Approximate values from a learned model for materials that may not exist

bilayer CrO2F2 by ML-r2SCAN+rVV10 (remark: this method failed a lab check) → work of separation 0.248 J/m²
zirconium silicon oxynitride glass (Si/(Zr+Si) = 0.1, N/(N+O) = 0.28) by ML-r2SCAN with HSE06's shift (remark: a learned potential made the glass; this method failed a lab check) → predicted Tauc gap 3.52 eV